Predictions of a model fitted to DFT for known or invented materials (not first-principles results).

We ran ML-r²SCAN on Y3RhPt2In3 in P-62m and found that its lowest bare plasma energy over all polarisations is 3.29 eV.